Estimated by a model fitted to DFT

crystal  space group  case  method  result
hafnon, HfSiO4  -  single P atom replacing Hf and the N_O substitutional defect side by side  estimated HSE06  pair binding energy (N_O(+1) + P_Hf(+1) → N_O–P_Hf(+2)) 0.97 eV
β-Ga2O3  C2/m  interstitial Cu atom as a nearest neighbour of Ge occupying one Ga site  ML-predicted HSE06  binding energy associated with Ge_Ga(+1) + Cu_i(-1) → Ge_Ga–Cu_i(0) 0.73 eV
wurtzite AlN  P63mc  one Sc atom in place of a host Al atom next to a single Te atom replacing N  ML-HSE06  pair binding energy at total charge 0 0.54 eV
rutile SnO2  P42/mnm  substitutional germanium on the tin sublattice beside beryllium in place of one tin atom  ML-HSE06  neutral-state association energy 0.37 eV
BN  F-43m  F_N-Si_B complex  ML-HSE06  pair binding energy (F_N(-2) + Si_B(+1) → F_N–Si_B(-1)) 3.95 eV
wurtzite GaN  P63mc  As_Ga-V_N complex  ML-predicted HSE06  association energy for As_Ga(0) + v_N(0) → As_Ga–v_N(0) 1.93 eV
zinc-blende InP  -  nearest-neighbour pair of substitutional Ga on the P site and substitutional Be on the In site  ML-predicted HSE06  binding energy (positive if they attract) (Fermi level at mid-gap) 0.76 eV
zinc-blende BAs  -  Ge on the B sublattice adjacent to the Si_B substitutional defect  surrogate HSE06  energy gain upon Ge_B(+1) + Si_B(+1) → Ge_B–Si_B(+2) -0.47 eV
Si2N2O  Cmc21  V_N-Co_i complex  ML-predicted HSE06  binding energy for E_F pinned at the valence band's top -1.79 eV
α-quartz GeO2  P3121  single Si atom replacing Ge and interstitial Na on neighbouring sites  ML-HSE06  charge-conserving binding energy for Si_Ge(0) + Na_i(-1) → Si_Ge–Na_i(-1) 0.37 eV
bixbyite Sc2O3  -  complex of Hf replacing a Sc atom and a Mg atom occupying a Sc site  estimated HSE06  complex binding energy for total charge +1 0.09 eV
fluorite CeO2  -  interstitial Co next to interstitial Cr  surrogate HSE06  binding energy (positive if they attract) (Co_i(0) + Cr_i(0) → Co_i–Cr_i(0)) 0.73 eV
fluorite CaF2  -  nearest-neighbour pair of the Ga_F substitutional defect and the I-on-F substitution  surrogate HSE06  neutral binding energy 1.6 eV
HfZrO4  Pc  C_O-Ca_Hf pair, an ordered alloy  ML-predicted HSE06  binding energy for C_O(+4) + Ca_Hf(-2) → C_O–Ca_Hf(+2) 1.88 eV
litharge-type SnO  -  K-on-Sn substitution adjacent to a single C interstitial  ML-estimated HSE06  energy lowering upon pairing, K_Sn(-1) + C_i(+2) → K_Sn–C_i(+1) 0.89 eV
zinc-blende GaSb  -  Ga_Sb-Mg_Ga complex  surrogate HSE06  binding energy (positive if they attract) (Ga_Sb(0) + Mg_Ga(-1) + h⁺ → Ga_Sb–Mg_Ga(0)) 0.42 eV
crystalline InGaZnO4, with Ga and Zn ordered in rows  -  nearest-neighbor pair of a Zn atom at an interstitial site and Sn at an In site  ML-HSE06  charge-neutral pair binding energy 0.14 eV
baddeleyite-type HfO2  -  Zr replacing a Hf atom next to a H interstitial  ML-HSE06  pair binding energy at total charge -1 0.11 eV
cubic ZnSe  -  Ca on Zn's site next to a vacancy of Se  surrogate HSE06  reaction energy gain for Ca_Zn(0) + v_Se(+2) → Ca_Zn–v_Se(+2) 0.37 eV
β-Si3N4  P63/m  complex of Ge replacing a Si atom and an extra, interstitial Si atom  ML-predicted HSE06  neutral-state association energy 1.61 eV
α-quartz SiO2  -  Cu_Si-Cu_Si complex  surrogate HSE06  energy released by the reaction Cu_Si(-2) + Cu_Si(-2) → Cu_Si–Cu_Si(-4) -1.28 eV
zinc-blende GaP  -  complex of yttrium replacing a gallium atom and interstitial nitrogen  ML-estimated HSE06  binding energy (positive if they attract) (Y_Ga(0) + N_i(-1) → Y_Ga–N_i(-1)) 0.41 eV
θ-Al2O3  -  Ga on the Al site beside a C_O substitution  surrogate HSE06  Fermi-level-dependent binding energy at the valence band's top 0.14 eV
rutile (TiO2)  -  K on the Ti sublattice directly beside Cu occupying one Ti site  ML-HSE06  equilibrium binding energy at mid-gap -0.03 eV